We used a machine-learned model to estimate what the named method would give for every value below; these are not calculations or measurements. Some random noise has been added.

Checked the ML-HSE Eb for neutral defects (positive = bound) for interstitial Fe next to interstitial W in zinc-blende ZnSe (F-43m) and got 2.1 eV.
Q: What is the ML-r²SCAN minimum segregation energy (interface minus semiconductor interior, at the most favourable site) for substitutional arsenic on the Si site at the interface of Ca (fcc) on SiGe(110) (remark: an idealized interface)? A: -1.2 eV.
The table lists the ML-HSE binding energy (positive if they attract) (between neutral defects) for the As-Zr pair (As_Al–Zr_i) in corundum (Al2O3) as 4.38 eV.
We report the ML-r²SCAN segregation energy (dopant energy at the best interface site minus that inside the semiconductor) for interstitial niobium at the boundary between SiGe(110) and a film of SrSi (remark: an idealized interface) as -2.3 eV.
With ML-HSE, the pairing energy for neutral defects (energy released on pairing) for B on Ge's site next to Be on Ge's site in diamond-cubic Ge (Fd-3m) is -0.2 eV.
Applied to the Bi_{Si}-O_{Si} complex in zinc-blende Si0.5Ge0.5 (ordered alloy structure), ML-HSE gives the binding energy (positive if they attract) (between neutral defects) as 1.0 eV.
The ML-HSE binding energy (positive if they attract) (between neutral defects) for a Bᵢ-Tiᵢ pair in Si₂N₂O (Cmc2₁, no. 36) is about 3.05 eV.
For a layer of Sb(0001) on a substrate of TiSi(210) with 0.44 ML of chlorine sandwiched between them (remark: this method has passed no lab check, and failed one on pairs that react), the work of separation (relaxed separated slabs minus the joined interface, per unit area, with the impurity on its preferred side) at the ML-r2SCAN+rVV10 level of theory is 0.5 J m⁻².
Applied to a single GaV defect in diamond-cubic Ge (Fd-3m) with the platinum interstitial attached, ML-HSE gives the interstitial trapping energy (energy before capture minus energy after, neutral charge states throughout) as 4.08 eV.
At the ML-r²SCAN level, the segregation energy (energy change on moving the dopant from inside the semiconductor to its most stable interface site) for interstitial ruthenium located at the Si(001)/CuSe₂ boundary (remark: an idealized interface) is -1.1 eV.
With ML-HSE, the association energy (energy cost of separating the pair) for neutral defects for As on Ge's site next to Ru on Ge's site in diamond-cubic Ge (Fd-3m) is about 1.0 eV.
Note that the ML-r2SCAN+rVV10 work of separation (relaxed, with the impurity staying on whichever surface gives the lower energy) for Al(111) in contact with MgB-ended MgB₂(101̄4) across an interface containing nitrogen at a coverage of 0.44 ML (remark: this method has passed no lab check, and failed one on pairs that react) is 2.3 J m⁻².
In the case of a vacancy–oxygen defect pair (V_Ce–O_i) in ceria (cerium dioxide) (Fm-3m, cubic), the pairing energy (positive = bound) for neutral defects from ML-HSE is about 0.77 eV.
The short answer is that the ML-r²SCAN dopant segregation energy (positive if the dopant prefers the semiconductor interior to every interface site) for magnesium at a site normally held by Ge sitting between the TiB₂ film and the Ge(001) surface (remark: an idealized interface) is about -1.8 eV.
The ML-HSE result for the binding energy (positive if they attract) (between neutral defects) of Nb on Si's site next to interstitial vanadium in diamond cubic Si (Fd-3m) is 1.88 eV.
The segregation energy (negative when the best interface site is more stable than a site inside the semiconductor) obtained with ML-r²SCAN for nitrogen substituting for Si at the interface between a-Al₀.₆Nd₀.₄O₁.₅ and Si(001) (remark: an idealized interface; a learned potential made the glass) is -1.9 eV.
